Machine-learning estimates, not calculations

crystal; functional; remark; interfacial work of separation [J m⁻²]
Cu3Sn(100)/Ru(10-11) interface; estimated r2SCAN+rVV10; -; 4.1
SrPd5(10-10)/PdCu3(111) interface; estimated r2SCAN+rVV10; -; 3.33
PaIr3(100)/Dy(10-10) interface; estimated r2SCAN+rVV10; -; 4.72
Ti(0001)/cubic GaN(110) interface; estimated r2SCAN+rVV10; this method failed a lab check: work of separation; 4.03